Estimates, from a fitted model

For each compound: ML-estimated coefficient of thermal conductivity [W m⁻¹ K⁻¹]; ML-estimated bulk modulus [GPa]; ML-estimated Debye temperature Θ_D [K]; ML-estimated energy of formation [eV/atom]; ML-estimated highest phonon frequency [cm⁻¹]
P4/nmm Sr0.97Ba0.03P2 is 1.4, 41, 310, -0.9, 437
Na$_{2}$ZrTeO$_{6}$ is 3.7, 140, 580, -2.3, 830
K$_{8}$InSnP$_{5}$ is 1.0, 23, 230, -0.55, 306
Li$_{0.72}$Ag$_{0.28}$InSe$_{2}$ is 1.7, 38, 200, -0.8, 340
GeP7Au3 is 3.9, 90, 310, -0.13, 480
F$\bar{4}$3m NbCoP is 11, 220, 490, -0.9, 430
LiGa$_{3}$Te$_{2}$RuPt is 2.8, 78, 220, -0.55, 375
Mg$_{2}$Ge$_{0.57}$Si$_{0.43}$ is 4.0, 54, 510, -0.32, 279
Nb0.6Ru0.4HgO3 is 1.5, 130, 280, -1.6, 804
TiCoSb$_{0.6}$P$_{0.4}$ is 18, 150, 470, -0.8, 337
In$_{2}$Re$_{3}$As$_{6}$ is 4.2, 130, 290, -0.15, 285
ZrLiSn is 8, 80, 340, -0.58, 383
AsGeTe$_{3}$ is 0.8, 34, 180, -0.09, 292
HfNiN is 15, 220, 410, -1.2, 567
Li$_{2}$YbP$_{2}$ is 3.8, 57, 350, -1.1, 406
Cd2Sn is 38, 46, 180, -0.01, 109